Estimated by a model fitted to DFT

| crystal | case | method | remark | (2+/1+) CTL above the VBM [eV] |
|---|---|---|---|---|
| m-HfO2 | pair made of Ta substituting for Hf and Ni substituting for Hf (TaHf–NiHf) | estimated HSE06 | shallow levels aren't counted | 0.38 |